# Approximate values from a learned model (not first-principles results)

ML-r²SCAN run on amorphous SiO2/HfO2 interface modified by an oxide layer of 50 at.% Al and 50 at.% Ga on a cation basis (remark: a learned potential made the glass; this method failed a lab check; the HfO2 is largely crystalline) finished: threshold-voltage change (ΔV_TH) = 0.166 V
ML-r²SCAN run on amorphous SiO2/HfO2 with an oxide layer of 75% V and 25% Th (remark: a learned potential made the glass; this method failed a lab check; the HfO2 is largely crystalline) finished: threshold-voltage change (ΔV_TH) = -0.238 V